Within ML-r2SCAN, Ca3WGeO7 (space group P1) is found to have a static dielectric constant κ of 17.2. amorphous SiO$_2$/HfO$_2$ with a mixed-oxide dipole layer (75% Ga, 25% Ac) was studied in ML-r2SCAN (remark: a learned potential made the glass; this method failed a lab check; the HfO2 is largely crystalline), where its shift in threshold voltage equals -0.159 V. Within ML-r²SCAN+D3, amorphous Ge$_{0.48}$Te$_{0.4}$Ga$_{0.09}$S$_{0.03}$ (remark: a learned potential made the glass) is found to have a predicted band gap E$_g$ excluding band-tail states of 1.09 eV. LiAgPtF6 (space group P312) was studied in ML-HSE06, where its predicted band gap equals 3.87 eV. Within ML-HSE06 + spin-orbit coupling, the Al$_{0.625}$In$_{0.375}$As/AlSb$_{0.25}$As$_{0.75}$ heterojunction, (001) orientation, at the in-plane lattice constant of AlAs (remark: this method failed a lab check) is found to have a VBO (first layer − the second layer) of -0.14 eV. a film of a-Sc$_{0.5}$Sn$_{0.5}$O$_{1.07}$P$_{0.46}$ on 4H-SiC was studied in ML-r²SCAN with hybrid band edges (remark: a learned potential made the glass; this method failed a lab check), where its conduction band offset (CBO, the insulator minus the semiconductor) equals 0.03 eV. Within ML-r²SCAN+U, Mn$_4$Si$_4$O$_{13}$ (space group P-1) is found to have a bulk modulus K of 90 GPa. Within ML-GW (G0W0 from r²SCAN), Bi2(TeN4)(TeN3)2 (space group C2/c) is found to have a predicted band gap of 2.43 eV.